These calculated values have been blurred a little, so none is exact.

When the interface of GaAs on Ge(001) is treated with approximate HSE06, the valence band offset (GaAs less Ge) is about -0.85 eV.
Applied to a bilayer with Mg(OH)2 on top of SnSe2 (remark: unreliable, as it has next to no gap), approximate r2SCAN+rVV10 with HSE06 band edges gives the electron barrier from the lower sheet into the upper as about 3.74 eV.
Checked the approximate r2SCAN+rVV10 with HSE06 band edges electron barrier for an Im-3m Mo(110)/P-31m CaSb2O6(11-20) Schottky contact (remark: this method failed a lab check: a barrier's change between two metals on one substrate) and got about 1.0 eV.
[approximate r²SCAN] The unrelaxed work of separation for the a-ZrO2/crystalline TaAlN2 interface, with 4.5 O/nm² at the interface (remark: a learned potential made the glass) is about 5.4 J/m².
The approximate HSE06 value of the binding energy (positive if they attract) (Fermi level at the valence band's top) for Mg on Ga's site next to Mg on Ga's site in wurtzite GaN (P63mc) is -0.05 eV.
Approximate HSE06 binding energy (positive if they attract) (between neutral defects) for the complex formed by a vacant C site and C-site Cl (Va_C–Cl_C) in 4H-silicon carbide (P63mc, hexagonal) (remark: Cl_C–v_C(0) has rearranged away from the named sites): about 3.22 eV.
With exchange and correlation described by approximate HSE06, the metastable transition level below conduction band (+1/0) for the complex formed by O-site N and Ga-site Be (N_O–Be_Ga) in beta-gallium oxide (remark: Be_Ga–N_O(+1) is lower with its parts further apart) is 1.8 eV.
With approximate r²SCAN, the binding energy (positive if they attract) (Sn_Hf(-2) + W_Hf(-1) → Sn_Hf–W_Hf(-3)) for the complex formed by Hf-site W and Hf-site Sn (W_Hf–Sn_Hf) in monoclinic hafnium oxide is -0.01 eV.
For C substituting for As or P at the In0.5Ga0.5As/InP(001) interface (1.43×10¹⁴ cm⁻²), we find the approximate r²SCAN energy relative to the main interface site (in place of P, in the sixth atomic layer of InP) to be 0.18 eV.
The approximate HSE06 data give the top of the highest hop in which the guest moves for diffusion of N-site As via N vacancies in β-silicon nitride (singly positive) as about 4.2 eV.
The transition level above valence band (-5/-6) for the complex formed by Hf-site Ta and Hf-site La (Ta_Hf–La_Hf) in ferroelectric orthorhombic hafnium oxide (remark: some electrons of La_Hf–Ta_Hf(-5) may be the host's own; La_Hf–Ta_Hf(-5) may not be converged; some electrons of La_Hf–Ta_Hf(-6) may be the host's own; La_Hf–Ta_Hf(-6) may not be converged), according to approximate r²SCAN, is about 4.9 eV.
